This document contains no calculations or measurements, only machine-learned estimates of what each named method would give. Some random noise has been added.

With ML-r2SCAN, the relaxed film-substrate work of separation for Pb(001)/Pd$_{2}$Si(10$\bar{1}$1) with 11.7 atoms of N per square nanometre between film and substrate (remark: not checked against measurements) is 0.0 J/m².
For the incremental interstitial binding energy of a vacant site bordered by four Se in substitutional positions in diamond cubic silicon (No. 227) with one Cl atom in an interstitial position attached (remark: all defects neutral), ML-HSE06 yields 1.79 eV.
Evaluating the binding energy (positive if they attract) (between neutral defects) for the ($\mathrm{V_{Si}}$ + $\mathrm{Mn_{Si}}$) complex in 3C-carborundum with ML-HSE06 gives 1.4 eV.
With exchange and correlation described by ML-r2SCAN+rVV10, the interfacial work of separation (both surfaces relaxed, impurity retained by the one that binds it more strongly) for Al-ended Ti$_{2}$AlN(0001) covered first with H at 5.6 atoms per nm² and then with Cd(0001) (remark: this method has passed no lab check, and failed one on pairs that react) is about 1.2 J/m².
Density functional theory with ML-HSE06 puts the binding energy (neutral pair from neutral constituents, > 0 is attractive) for a complex of the Cl interstitial and the Mn interstitial in ceria (CeO2) (Fm-3m) at about 3.16 eV.
